According to ML-r2SCAN+rVV10, a NbN(100) contact to monolayer BiOI has an ideal work of separation (unrelaxed) of 0.69 J m⁻².
According to ML-r2SCAN+rVV10, monolayer BiOCl on NiSi2(111) has an ideal work of separation (unrelaxed) of 0.25 J m⁻².
According to ML-r2SCAN+rVV10, a Ni(111) contact to monolayer WSi₂N₄ has an ideal work of separation (unrelaxed) of 0.51 J m⁻².
According to ML-r2SCAN+rVV10, a RuO₂(110) contact to monolayer phosphorene has an ideal work of separation (unrelaxed) of 2.14 J m⁻².
According to ML-r2SCAN+rVV10, monolayer α-In2Se3 (octahedral In down) on VTe2 has an ideal work of separation (unrelaxed) of 0.26 J m⁻².
At the ML-r2SCAN+rVV10 level, monolayer MoSSe (S side down) on Al(111) shows an ideal work of separation (unrelaxed) of 0.47 J m⁻².
According to ML-r2SCAN+rVV10, an Ag(100) contact to monolayer PdSe₂ has an ideal work of separation (unrelaxed) of 1.00 J m⁻².
According to ML-r2SCAN+rVV10, a Ti₂CCl₂ contact to monolayer MoSi₂N₄ has an ideal work of separation (unrelaxed) of 0.29 J m⁻².
According to ML-r2SCAN+rVV10, monolayer BiOI on As(01-12) has an ideal work of separation (unrelaxed) of 0.27 J m⁻².
According to ML-r2SCAN+rVV10, monolayer PbI2 on Au(111) has an ideal work of separation (unrelaxed) of 0.40 J m⁻².
According to ML-r2SCAN+rVV10, a Cr(110) contact to monolayer HfS₂ has an ideal work of separation (unrelaxed) of 2.41 J m⁻².
At the ML-r2SCAN+rVV10 level, monolayer antimonene on CoSi2(110) shows an ideal work of separation (unrelaxed) of 1.36 J m⁻².
At the ML-r2SCAN+rVV10 level, a Mo(111) contact to monolayer h-BN shows an ideal work of separation (unrelaxed) of 0.52 J m⁻².
According to ML-r2SCAN+rVV10, an Ir(111) contact to monolayer ZrNCl has an ideal work of separation (unrelaxed) of 0.38 J m⁻².
At the ML-r2SCAN+rVV10 level, an Os(0001) contact to monolayer ZrS₃ shows an ideal work of separation (unrelaxed) of 2.80 J m⁻².
According to ML-r2SCAN+rVV10, a Rh(111) contact to monolayer SnS₂ has an ideal work of separation (unrelaxed) of 3.16 J m⁻².